Estimates for ideal, clean interfaces

## tetragonal PdHg(101)/cubic Li2S(111)
ML-estimated r²SCAN+rVV10 results
remark: this method failed a lab check: work of separation
work of separation: 0.57 J/m²

## Ti(0001)–baddeleyite-type HfO2(−111) interface
ML-estimated r²SCAN+rVV10 results
remark: this method failed a lab check: a work of adhesion's change between two substrates
work of separation: 2.55 J/m²

## Pnma ZrGe(010) on R-3m CaCN2(01-12)
ML-estimated r²SCAN+rVV10 results
remark: this method failed a lab check: work of separation
work of separation: 1.4 J/m²

## tetragonal WB(001)/trigonal HfS2(0001)
ML-estimated r²SCAN+rVV10 results
remark: this method failed a lab check: work of separation
work of separation: 0.64 J/m²

## tetragonal CuPN2(101)/tetragonal Cu2CdGeTe4(001)
ML-estimated r²SCAN+rVV10 results
work of separation: 1.55 J/m²

## HfO2(010) (Pbca)/orthorhombic AlInN2(010) [wurtzite (10-10)]
ML-estimated r²SCAN+rVV10 results
work of separation: 1.9 J/m²

## orthorhombic BiTaO4(010)/rhombohedral RbErS2(10-14)
ML-estimated r²SCAN+rVV10 results
work of separation: 0.48 J/m²

## cubic Fe(100)/cubic CdS(110)
ML-estimated r²SCAN+rVV10 results
remark: this method failed a lab check: work of separation
work of separation: 1.51 J/m²

## tetragonal Ta2Ni(211)/cubic Al(100)
ML-estimated r²SCAN+rVV10 results
work of separation: 4.38 J/m²

## cubic Cu15Si4(100)/cubic BaSe(100)
ML-estimated r²SCAN+rVV10 results
remark: this method failed a lab check: work of separation
work of separation: 0.98 J/m²

## cubic Cs(110)/cubic FeNi3(110)
ML-estimated r²SCAN+rVV10 results
work of separation: 0.96 J/m²

## Zn(0001)–YF3(111) interface
ML-estimated r²SCAN+rVV10 results
remark: this method failed a lab check: a work of adhesion's change between two substrates
work of separation: 0.35 J/m²

## monoclinic CoGe(100)/hexagonal Li3P(0001)
ML-estimated r²SCAN+rVV10 results
remark: this method failed a lab check: work of separation
work of separation: 1.4 J/m²

## cubic CoSi(100)/cubic AlSb(100)
ML-estimated r²SCAN+rVV10 results
remark: this method failed a lab check: work of separation
work of separation: 1.96 J/m²

## tetragonal RuO2(110)/cubic BeSe(110)
ML-estimated r²SCAN+rVV10 results
remark: this method failed a lab check: work of separation
work of separation: 1.23 J/m²

## tetragonal W5Si3(110)/cubic PrPt2(110)
ML-estimated r²SCAN+rVV10 results
work of separation: 3.72 J/m²